Machine-learning estimates, not calculations

| compound | theory | remark | result |
|---|---|---|---|
| Fm-3m LuS(100) on I-42d ZnSiAs2(110) | ML-r2SCAN+rVV10 | this method failed a lab check: work of separation | work per unit area to separate the interface into two free surfaces 1.36 J/m2 |
| ferroelectric orthorhombic HfO2(210) with a hexagonal Ti(0001) overlayer | ML-r2SCAN+rVV10 | this method failed a lab check: work of separation | work per unit area to separate the interface into two free surfaces 2.53 J/m2 |
| KCl(110)–CoAl(110) interface | ML-r2SCAN+rVV10 | this method failed a lab check: a work of adhesion's change between two substrates | reversible work per unit area to separate the interface into two free surfaces 0.38 J/m2 |
| hexagonal InGaO3(11-20) with a rhombohedral LiRhO2(10-14) overlayer | ML-r2SCAN+rVV10 | - | work per unit area to separate the interface into two free surfaces 1.72 J/m2 |
| rhombohedral Pt3Te4(0001) with an orthorhombic Pt2Ge3(100) overlayer | ML-r2SCAN+rVV10 | - | work per unit area to separate the interface into two free surfaces 1.27 J/m2 |
| hexagonal TaB2(10-12) with a tetragonal TaMoN(001) overlayer | ML-r2SCAN+rVV10 | - | work per unit area to separate the interface into two free surfaces 3.25 J/m2 |
| cubic K2PtCl6(111) with a body-centered tetragonal In(101) overlayer | ML-r2SCAN+rVV10 | this method failed a lab check: work of separation | work per unit area to separate the interface into two free surfaces 0.41 J/m2 |
| trigonal Er2O2Se(01-11) with a cubic YMg(100) overlayer | ML-r2SCAN+rVV10 | this method failed a lab check: work of separation | work per unit area to separate the interface into two free surfaces 1.81 J/m2 |
| rock-salt NaI(100) with a spinel ZnAl2S4(100) overlayer | ML-r2SCAN+rVV10 | - | work per unit area to separate the interface into two free surfaces 0.17 J/m2 |
| cubic CoGa(110) with a monoclinic ZrTe3(10-1) overlayer | ML-r2SCAN+rVV10 | - | work per unit area to separate the interface into two free surfaces 1.31 J/m2 |
| orthorhombic Sr3Sn2O7(100) with a hexagonal MoC(10-10) overlayer | ML-r2SCAN+rVV10 | this method failed a lab check: work of separation | work per unit area to separate the interface into two free surfaces 0.68 J/m2 |
| pyrochlore Ca2Nb2O7(110) with a pyrochlore Bi2Ir2O7(110) overlayer | ML-r2SCAN+rVV10 | this method failed a lab check: work of separation | work per unit area to separate the interface into two free surfaces 2.39 J/m2 |